Learned estimates of DFT results for real and hypothetical materials.

ML-r2SCAN with HSE06 band edges run on orthorhombic ordered Ga0.5Al0.5N [Pmc21], C_{N}, in the growth environment that most promotes this defect (remark: further charges may be stable) finished: formation energy for EF in the middle of the band gap = 2.45 eV
ML-r2SCAN meta-GGA run on Mo5Ca [C2/m] finished: predicted energy gap = 0.00 eV
ML-r2SCAN meta-GGA run on hexagonal Zr4MoZn3 [P63mc] finished: rigidity modulus = 45.9 GPa
ML-GW (G0W0@r2SCAN) run on K4BeN2 [R-3m] finished: predicted energy gap = 2.14 eV